# Predictions of a model fitted to DFT for materials that may not exist (not simulated directly)

When K4Mo2O6Se2·3H2O [C2/c] is calculated with ML-r²SCAN, the hole mass is 18.3 m_e. When Al6Cu5LiTe12 [C2] is calculated with ML-HSE06 with spin-orbit coupling where it matters, averaged at 300 K, over all directions, the mean hole mass in HSE06 is 0.56 mₑ. When Ag7VF12 [R-3] is calculated with ML-r²SCAN, the hole mass is 4.2 m_e. When C12H18BrNO2 [P2_1] is calculated with ML-r2SCAN+rVV10, the hole mass is 11.3 m_e. When Zn2Ag6Sn3HgTe12 [P21] (carriers: holes) is calculated with ML-HSE06 with spin-orbit coupling where it matters, averaged at 300 K, over all directions, the mean hole mass in HSE06 is 0.48 mₑ. When Cs4WS5 [P21/m] is calculated with ML-r2SCAN+rVV10, without spin-orbit coupling, averaged at 300 K, over all directions, the mean hole mass is 3.9 mₑ. When SrZnSi2As4 [I-4] is calculated with ML-r²SCAN, the hole mass is 0.36 m_e. We ran ML-r²SCAN on Sr2NdBiO6 [C2/m] and found that its hole mass is 2.84 m_e.